Machine-learning estimates, not calculations

Within ML-HSE06 hybrid DFT, a pair made of Ni incorporated on the Hf sublattice and F incorporated on the O sublattice in orthorhombic HfO$_{2}$ in Pca2$_{1}$, No. 29 is found to have a pairing energy (isolated defects minus complex) for Fermi level at the host's own trapped hole's level of 0.09 eV.
Within ML-predicted r2SCAN meta-GGA, In hopping between interstitial positions in cubic SiC in F$\bar{4}$3m, No. 216 (3C, triply positive) is found to have a migration barrier of 3.3 eV.